Values estimated by a neural network for known or invented materials (not simulated directly)

With ML-DFT-r2SCAN, we obtain for ZrC/F-terminated diamond(110) an energy per unit interface area of -3.6 J/m2.